Output of a DFT surrogate for known or invented materials (not simulated directly)

At the ML-r2SCAN level, Ga₃Ir₁₃Ta₅Ti₁₂Zn₃ in Cm shows a plasma frequency of 2.03 eV.